Machine-learning estimates, not calculations

- zinc-blende CdTe, C hopping between interstitial positions, -1 charge state: ML-DFT-r2SCAN migration barrier 0.67 eV
- hafnon (HfSiO$_{4}$), antisite Si on the Hf sublattice next to a Be dopant on a Si site (Si$_{\mathrm{Hf}}$–Be$_{\mathrm{Si}}$): ML-estimated DFT-HSE06 (remark: shallow levels aren't counted) (2+/+) defect level above the top of the valence band 0.35 eV
- ordered zinc-blende In$_{0.5}$Ga$_{0.5}$As, He hopping between interstitial positions, +2 charge state: ML-DFT-HSE06 migration barrier 0.8 eV
- hexagonal La2O3 (space group P-3m1), Sc on La's site next to Si on La's site: ML-DFT-HSE06 (remark: shallow levels aren't counted) (+/−) defect level above the top of the valence band 4.71 eV